Estimates, from a fitted model

Columns: ML-estimated highest phonon frequency [cm-1]; ML-estimated shear modulus [GPa]
Rb<sub>2</sub>CuN<sub>2</sub> | 1400 11.3
bismuth monofluoride | 230 15.2
H9MnRb2 (P-62m) | 1900 9.7
Tm<sub>2</sub>FeCoO<sub>6</sub> | 670 85
Lu0.75Tm0.25 | 140 28.4
NaNdI<sub>4</sub>O<sub>12</sub> | 810 19.3
Ta2FeO5 | 840 76
MoSn<sub>2</sub> | 240 66
Ca<sub>7</sub>CuRu<sub>2</sub>O<sub>12</sub> | 680 49.8
As<sub>0.14</sub>GaP<sub>0.86</sub> | 380 54
magnesium germanium arsenide | 310 27.4
GeTe5 | 200 13.1
Mn<sub>2</sub>ZnP<sub>2</sub> | 360 41.6
Cr5O27P6Y3 | 1100 69
Rb<sub>3</sub>Ce<sub>0.02</sub>Nd<sub>0.98</sub>Br<sub>6</sub> (Fm-3m, no. 225) | 170 6.2
MnSiS3 | 610 22.6